Co2VBa3O8 (#164) by ML-r2SCAN+U shifted to the HSE06 gap => RI at 589 nm (polarization ⊥ c) 2.33
SnNdTlCl6 (#163) by ML-r2SCAN+rVV10 shifted to the HSE06 gap => RI at 589 nm (polarization ⊥ c) 1.98